Machine-learning estimates, not calculations

When H substituting N and migrating via a N vacancy in TaN (P-6m2) (WC-type) is calculated with surrogate r2SCAN, the migration barrier is 2.95 eV.

When Re on the Hf sublattice as a nearest neighbour of the Sc_Hf substitutional defect in monoclinic HfO2 (P21/c) is calculated with ML-predicted HSE06, the binding energy (Fermi level at mid-gap) is 0.29 eV.

We ran estimated HSE06 on Zr substituting for Sc paired with substitutional S on the O site at nearest-neighbour distance in cubic Sc2O3 (Ia-3) (remark: shallow levels aren't counted) and found that its +5/+3 ionization level above the VBM is 1.03 eV.

We ran estimated r2SCAN on Ag(Rh) diffusing via V(Rh) in Rh (Fm-3m) (fcc) and found that its diffusion barrier is 1.82 eV.

When Sb_i(0) in Ge (Fd-3m) (diamond-cubic) is calculated with ML-predicted r2SCAN, the migration energy is 0.71 eV.

We ran ML-estimated r2SCAN on Ni in interstitial configuration [+2] in zinc-blende GaAs and found that its diffusion barrier is 0.6 eV.

We ran estimated HSE06 on a C_i interstitial beside an Al vacancy in wurtzite AlN (P63mc) and found that its fixed-charge binding energy for v_Al(-2) + C_i(+1) → v_Al–C_i(-1) is 5.17 eV.

We ran ML-predicted HSE06 on the Ge_Si-V_Si complex in 3C-SiC (remark: shallow levels aren't counted) and found that its transition level below conduction band (+1/0) is 2.17 eV.

We ran surrogate HSE06 on a Mg atom occupying a Hf site beside a Ca atom occupying a Zr site in Hf0.5Zr0.5O2 in hafnia's polar orthorhombic form, with Hf and Zr in alternate (001) planes (remark: shallow levels aren't counted) and found that its distance of the -2/-4 level below the conduction band is 3.76 eV.

When the nearest-neighbour configuration of Sb occupying one Si site and the Cu interstitial in quartz (SiO2) (P3221) is calculated with surrogate HSE06, the neutral-state association energy is 3.88 eV.

When the nearest-neighbour configuration of C at a site normally held by O and one Cu atom in place of a host Zn atom in wurtzite ZnO is calculated with ML-estimated HSE06 (remark: shallow levels aren't counted), the thermodynamic +4/+3 level above the valence band is 0.36 eV.

When the Ge_Ga-Y_Ga complex in wurtzite GaN is calculated with surrogate HSE06, the binding energy of the neutral pair is 0.06 eV.

We ran ML-estimated HSE06 on interstitial S atoms carrying total charge 0 in La2O3 (hexagonal) and found that its activation energy for migration is 0.96 eV.

When the La_Ga-Zr_In complex in InGaZnO4 (P2/m) (an ordered alloy) is calculated with surrogate HSE06, the pair binding energy for a Fermi level at mid-gap is 0.16 eV.

We ran ML-predicted HSE06 on Nb on Mo's site next to Ti on Mo's site in 2H-MoS2 (P63/mmc) (remark: shallow levels aren't counted) and found that its transition level below conduction band (-2/-3) is 0.3 eV.

We ran ML-estimated HSE06 on the first-neighbour pair formed by Mn occupying one Sn site and interstitial Sn in rutile SnO2 and found that its binding energy at E_F = mid-gap is 2.08 eV.

We ran estimated HSE06 on interstitial Co immediately neighbouring an interstitial Mn atom in silicon (remark: shallow levels aren't counted) and found that its thermodynamic charge transition level (+1/0) from the valence band is 0.81 eV.

We ran estimated HSE06 on a C_Ti substitution beside Ag at a Ti site in rutile TiO2 (remark: shallow levels aren't counted) and found that its E(0/-1) − E_VBM is 0.66 eV.

When the Al_C-Lu_C pair in diamond is calculated with surrogate HSE06 (remark: shallow levels aren't counted), the E(+2/+1) − E_VBM is 0.21 eV.

We ran ML-predicted HSE06 on C occupying one Ga site and substitutional Zn on the Ga site on neighbouring sites in β-Ga2O3 (remark: shallow levels aren't counted) and found that its transition level above valence band (+1/0) is 1.08 eV.

When substitutional C on the O site adjacent to one H atom in an interstitial position in hafnon, HfSiO4 is calculated with ML-predicted HSE06, the charge-conserving binding energy for C_O(+4) + H_i(+1) → C_O–H_i(+5) is -0.21 eV.

When the Hf interstitial in charge state +4 in tetragonal ZrO2 is calculated with ML-r2SCAN, the kinetic barrier to long-range diffusion is 2.72 eV.

When an extra, interstitial Be atom beside Cd in place of one Ga atom in zinc-blende GaP is calculated with surrogate HSE06, the equilibrium binding energy at the conduction band's bottom is 0.18 eV.

When Ta at a B site beside substitutional Li on the B sublattice in cubic BN is calculated with surrogate HSE06 (remark: shallow levels aren't counted), the distance of the 0/-1 level below the conduction band is 1.3 eV.